Machine-learning estimates, not calculations

Task: estimate the estimated r²SCAN+rVV10 result for P-3m1 CaZn2P2(0001) on P-3m1 MgI2(0001).
Answer: ideal work of separation (W_sep) 0.3 J/m^2

Task: estimate the estimated r²SCAN+rVV10 result for AlInAs2(100) [P-4m2] [zincblende (110)] covered by Cu3Au(110) [Pm-3m] (remark: this method failed a lab check: work of separation).
Answer: ideal work of separation (W_sep) 1.67 J/m^2